Surrogate-model predictions for possibly hypothetical materials (not simulated directly):

Calculations on Al2N3H3 [#36] with ML-r²SCAN yield a static k value of 6.27.
Calculations on RbBi2Br7 [#2] with ML-r2SCAN and r2SCAN+rVV10 yield a static k value of 12.6.